Machine-learning estimates, not calculations

1. orthorhombic Ba2ZnSb2 (010) with a γ-Sr2GeSe4 (010) overlayer: surrogate r2SCAN+rVV10 work of separation 0.59 J/m²
2. hexagonal Tm (10-11) with an anti-ThCr2Si2-type La2BiO2 (103) overlayer: surrogate r2SCAN+rVV10 work of separation 2.31 J/m²
3. cubic BaO (100) with a hexagonal Sc5Si3 (10-10) overlayer: surrogate r2SCAN+rVV10 (remark: this method failed a lab check: work of separation) work of separation 1.51 J/m²
4. Ce (111) on a LiGaO2 (100) substrate: surrogate r2SCAN+rVV10 (remark: this method failed a lab check: a work of adhesion's change between two substrates) work of separation 2.38 J/m²
5. orthorhombic YGe (001) with a cementite-type Cr3C (010) overlayer: surrogate r2SCAN+rVV10 work of separation 3.45 J/m²
6. cubic Cu3NbS4 (110) with a tetragonal BaO2 (001) overlayer: surrogate r2SCAN+rVV10 work of separation 0.55 J/m²
7. Ti (0001) on a Sc2Si2O7 (110) substrate: surrogate r2SCAN+rVV10 (remark: this method failed a lab check: a work of adhesion's change between two substrates) work of separation 1.86 J/m²
8. I4/mmm HfH2(101) on P4/ncc Sr3SiO5(100): surrogate r2SCAN+rVV10 (remark: this method failed a lab check: work of separation) work of separation 0.84 J/m²
9. PbFCl-type NdOCl (001) with a cubic VN (100) overlayer: surrogate r2SCAN+rVV10 (remark: this method failed a lab check: work of separation) work of separation 0.46 J/m²
10. hexagonal Ru (0001) with a L10 NbIr (101) overlayer: surrogate r2SCAN+rVV10 work of separation 5.07 J/m²
11. trigonal MgI2 (0001) with a pyrochlore Bi2Ru2O7 (111) overlayer: surrogate r2SCAN+rVV10 (remark: this method failed a lab check: work of separation) work of separation 0.36 J/m²
12. trigonal MgAl2C2 (0001) with a cubic BAs (111)A overlayer: surrogate r2SCAN+rVV10 work of separation 2.1 J/m²
13. tetragonal AlInP2 (001) [zincblende (100)] with a cubic Si (100) overlayer: surrogate r2SCAN+rVV10 work of separation 1.54 J/m²
14. P-3m1 Ge2Sb2Te5(0001) on R-3 MgTiO3(0001): surrogate r2SCAN+rVV10 work of separation 0.37 J/m²
15. Im-3m Nb(110) on Pnnm CaBr2(110): surrogate r2SCAN+rVV10 (remark: this method failed a lab check: work of separation) work of separation 0.56 J/m²
16. tetragonal AgGaSe2 (101) with a hexagonal TiB2 (10-12) overlayer: surrogate r2SCAN+rVV10 (remark: this method failed a lab check: work of separation) work of separation 2.54 J/m²
17. scheelite CaWO4 (101) with a bcc W (110) overlayer: surrogate r2SCAN+rVV10 (remark: this method failed a lab check: work of separation) work of separation 0.89 J/m²
18. cubic Li2Te (111) with a hexagonal Pt2B (10-10) overlayer: surrogate r2SCAN+rVV10 (remark: this method failed a lab check: work of separation) work of separation 0.87 J/m²
19. tetragonal Hf5Te4 (110) with an anti-ThCr2Si2-type Gd2BiO2 (101) overlayer: surrogate r2SCAN+rVV10 work of separation 1.14 J/m²
20. hexagonal InGaO3 (0001) with a cubic DyH2 (111) overlayer: surrogate r2SCAN+rVV10 (remark: this method failed a lab check: work of separation) work of separation 2.14 J/m²
21. rock-salt LiF (100) with a cubic BaF2 (110) overlayer: surrogate r2SCAN+rVV10 work of separation 0.37 J/m²
22. rock-salt TbN (100) with a hcp Os (0001) overlayer: surrogate r2SCAN+rVV10 (remark: this method failed a lab check: work of separation) work of separation 2.55 J/m²
23. cubic ScB12 (100) with a D022 NbGa3 (112) overlayer: surrogate r2SCAN+rVV10 work of separation 3.23 J/m²
24. Im-3m Nb(100) on P-6m2 MoP(10-11): surrogate r2SCAN+rVV10 work of separation 4.3 J/m²
25. tetragonal MgF2 (101) with a TiSi2 (010) (Fddd) overlayer: surrogate r2SCAN+rVV10 (remark: this method failed a lab check: work of separation) work of separation 0.47 J/m²
26. fcc Pb (110) with an α-V2C (110) overlayer: surrogate r2SCAN+rVV10 work of separation 3.13 J/m²
27. triclinic HfZrO4 (001) [baddeleyite (001)] with a fcc Co (100) overlayer: surrogate r2SCAN+rVV10 (remark: this method failed a lab check: work of separation) work of separation 1.65 J/m²
28. P21/c Pd7Se2(10-1) on C2/m Ta2Te3(20-1): surrogate r2SCAN+rVV10 work of separation 1.11 J/m²
29. tetragonal Ta2Si (101) with a rhombohedral Ni3C (11-23) overlayer: surrogate r2SCAN+rVV10 work of separation 4.77 J/m²
30. orthorhombic ZnSiN2 (100) with a tetragonal Ba2TiSi2O8 (110) overlayer: surrogate r2SCAN+rVV10 work of separation 1.58 J/m²
31. cubic CoSi2 (110) with a hexagonal Zn (0001) overlayer: surrogate r2SCAN+rVV10 work of separation 2.13 J/m²
32. orthorhombic SrHfO3 (101) with an orthorhombic Pb2OClF (010) overlayer: surrogate r2SCAN+rVV10 work of separation 0.54 J/m²